Output of a DFT surrogate for materials that may not exist (not simulated directly):

compound; symmetry; system; functional; remark; change of the net moment by a vacancy [μB]
triclinic Pd-Pt compound Pd5Pt4; P1; neutral Pt vacancy; ML-r2SCAN; -; -0.332
orthorhombic scandium rhodium silicide (ScRh2Si); Pnma; neutral Rh vacancy; ML-r2SCAN; -; -0.002
orthorhombic beryllium indium nitride (BeInN); Pmma; neutral N vacancy; ML-r2SCAN; -; 0.003
monoclinic copper cadmium gallium telluride (CuCdGaTe3); Cm; neutral Cu vacancy; ML-r2SCAN+rVV10; -; 0.000
cubic As4Se8Si; F-43m; neutral Si vacancy; ML-r2SCAN+rVV10; -; 0.001
orthorhombic yttrium zirconium oxide (Y2ZrO5); Pnma; neutral O vacancy; ML-r2SCAN; -; 0.001
monoclinic La2O6SbV; P21/c; neutral O vacancy; ML-r2SCAN; -; 0.002
MAX-phase InNZr2; -; neutral N vacancy; ML-r2SCAN; -; 0.001
tetragonal manganese oxide (Mn4O5); P42/nmc; neutral O vacancy; ML-r2SCAN; -; 0.002
rhombohedral cadmium tin sulfide (CdSnS3); R-3; neutral S vacancy; ML-HSE06; -; 0.000
tetragonal gallium protactinium oxide (GaPaO4); I41md; neutral O vacancy; ML-r2SCAN; -; 0.009
TaSi4N7; P63mc; neutral N vacancy; ML-r2SCAN; -; 0.867
orthorhombic samarium manganese silicide (SmMnSi2); Cmcm; neutral Si vacancy; ML-r2SCAN; 4f moments left out; 0.556
rhombohedral zinc vanadium oxide (Zn3V2O8); R-3m; neutral O vacancy; ML-HSE06; -; 0.006
orthorhombic Mn-Pt-Pd compound Mn2Pt5Pd; Pbam; neutral Mn vacancy; ML-r2SCAN; -; -4.116
BiSnO4; P21/c; neutral O vacancy; ML-r2SCAN; -; 0.000
monoclinic zirconium tungsten boride (Zr2WB2); C2/c; neutral B vacancy; ML-r2SCAN; -; 0.004
monoclinic hafnium gallium nitride (Hf12GaN7); P21; neutral N vacancy; ML-r2SCAN; -; 0.000
La2Cu4Zn3In; P-4m2; neutral Zn vacancy; ML-r2SCAN; -; 0.000
tetragonal vanadium tungsten oxide (VW2O6); P42/mnm; neutral O vacancy; ML-r2SCAN; -; 0.331
NdLuSc2O6; Pmn21; neutral O vacancy; ML-r2SCAN; 4f moments left out; -0.001
Sr4SiSe2; I-42d; neutral Se vacancy; ML-r2SCAN; -; 0.003
tetragonal zirconium titanium nitride (ZrTi4N5); I4/m; neutral N vacancy; ML-r2SCAN; -; -0.001
orthorhombic magnesium platinum sulfide (MgPtS2); Pmna; neutral Pt vacancy; ML-r2SCAN+rVV10; -; -0.002
orthorhombic Zr-Cu-Ga compound Zr2Cu3Ga; Fmmm; neutral Ga vacancy; ML-r2SCAN; -; 0.002
AgCuInGaTe4; I-4; neutral Te vacancy; ML-HSE06; -; 0.001
orthorhombic indium vanadium oxide (In2VO4); Imma; neutral O vacancy; ML-r2SCAN; -; 0.003
orthorhombic cesium samarium lithium selenide (CsSm2Li3Se5); Cmcm; neutral Se vacancy; ML-r2SCAN+rVV10; 4f moments left out; 0.005
Cu4ZrS4; I-42m; neutral Cu vacancy; ML-r2SCAN; -; -0.006
trigonal calcium zirconium nitride (CaZr3N4); P-3m1; neutral N vacancy; ML-r2SCAN; -; -0.001
tetragonal palladium sulfide (Pd7S8); P-4; neutral S vacancy; ML-r2SCAN+rVV10; -; -0.001
tetragonal potassium copper selenide (KCu2Se4); I-42m; neutral Se vacancy; ML-r2SCAN; -; 0.001